# Machine-learning estimates for possibly hypothetical materials (not first-principles results)

[ML-r2SCAN+rVV10] TaN(10-10) [P-6m2]/cubic CdS(110) stack (remark: this method failed a lab check): work of separation = 0.4 J/m²
[ML-r2SCAN+rVV10 with HSE06 band edges] film of BaTe3(001) on cubic PbTiO3(100), coincidence cell 2: valence offset (film less substrate) = -0.4 eV
[ML-DFT (r2SCAN)] AuPdSb3 in No. 6: formation energy = -0.2 eV per atom
[ML-r2SCAN with HSE06 band edges] germanium oxide in No. 206, Ga replacing Ge (remark: further charges may be stable): transition level above valence band (0/-1) = 1.9 eV
[ML-r2SCAN+rVV10] Mo(110)/Al-terminated AlB2(10−14) interface (remark: this method failed a lab check): work of separation = 3.9 J/m²
[ML-r2SCAN+rVV10] Cs2ZrCl6(110)/GaAs(110) stack (remark: this method failed a lab check): work of separation = 0.2 J/m²
[ML-DFT (r2SCAN)] Ag2F4Pd (010) in No. 55: adsorption energy of N by r2SCAN = 3.1 eV
[ML-r2SCAN+rVV10] amorphous In2O3–SnO2–ZrO2 (35.1 mol% In2O3, 39.2 mol% SnO2, 25.7 mol% ZrO2) (remark: a learned potential made the glass): Young's modulus = 117 GPa
[ML-r2SCAN+rVV10 with HSE06 band edges] ML ZrS2/Bi(0001) interface (remark: this method failed a lab check): electron barrier = 0.3 eV
[ML-DFT (r2SCAN)] crystalline ScTa–amorphous ZrO2 interface, with 7 O/nm² at the interface (remark: a learned potential made the glass; this method failed a lab check): effective work function = 3.5 eV
[ML-DFT (r2SCAN)] amorphous Ge29As46Se25 (remark: a learned potential made the glass): static dielectric constant = 16
[ML-DFT (r2SCAN)] EuGePt in No. 14: predicted band gap = 0.0 eV
[ML-DFT (r2SCAN)] F8SnSr2 in No. 12: static dielectric constant = 6.2
[ML-r2SCAN+rVV10] B8Ba4O24TiZr3 in No. 167: predicted band gap = 3.4 eV
[ML-r2SCAN+rVV10 with HSE06 band edges] ML InSe/Cr(110) interface (remark: this method failed a lab check): electron barrier = 0.9 eV
[ML-PBEsol+U] Mg2Ru3O8 in C2/m: static dielectric constant = 16
[ML-r2SCAN+rVV10] ML HfS2/PtTe2 interface: unrelaxed work of separation = 0.3 J/m²
[ML-r2SCAN+rVV10 with HSE06 band edges] CdPSbSn in No. 9, Si replacing P, optimal growth conditions for forming the defect (remark: further charges may be stable): formation energy with Fermi level in mid gap = 1.2 eV
[ML-r2SCAN+rVV10 with HSE06 band edges] film of Ba2OTe(001) on CaZn2P2(0001): valence offset (film less substrate) = -0.9 eV
[ML-r2SCAN+rVV10 with HSE06 band edges] Pm-3m ErMg(100) on P-4m2 AlInAs2(100) [zincblende (110)] (remark: this method failed a lab check; 4f levels left out): electron barrier = 0.6 eV
[ML-r2SCAN and r2SCAN+rVV10] lead chloroiodide in No. 62: static dielectric constant = 49
[an ML model of a dielectric-dependent hybrid + spin-orbit coupling] β-Al0.25In0.25Ga1.5O3/β-Ga1.25Al0.75O3 heterostructure grown on β-Al0.25In0.5Ga1.25O3(010) (remark: this method failed a lab check): electron barrier from the first layer into the second = 0.7 eV
[an ML model of a dielectric-dependent hybrid + spin-orbit coupling] KTaO3/Pb0.5Ca0.5SnO3 heterostructure grown on PrScO3(001) (remark: this method failed a lab check): electron barrier from the first layer into the second = 0.3 eV
[ML-DFT (r2SCAN)] crystalline Au3Ta on amorphous HfO2 with 7 O/nm² between them (remark: a learned potential made the glass; this method failed a lab check): effective work function = 5.2 eV
[ML-r2SCAN+rVV10] Rb2MnTh2S6 in C2/m: mean electron effective mass = 1.7 electron masses
[ML-DFT (r2SCAN)] Cu2GeS2Se2Zn in No. 31: electronic permittivity by r2SCAN = 9
[ML-DFT (r2SCAN)] CeNa3S6Y2 in No. 188, temperature: 300: mean lattice thermal conductivity with one isotope of each element at 300 K by the Boltzmann equation in r2SCAN = 2.7 W/(m K)
[ML-DFT (r2SCAN)] Nb2Ca2O7 in Fd-3m: shear modulus = 104 GPa
[ML-r2SCAN+U] MnO6Te2 in No. 15, 300 K: isotopically pure lattice thermal conductivity = 2.5 W/(m K)
[ML-DFT (r2SCAN)] Ge3Y4 in No. 220: shear modulus = 46 GPa
[ML-r2SCAN+D3] amorphous Si23Se77 (at.%) (remark: a learned potential made the glass): formation energy = -0.2 eV/atom
[ML-DFT (r2SCAN)] Pb3Se4Sr in No. 166: shear modulus = 27 GPa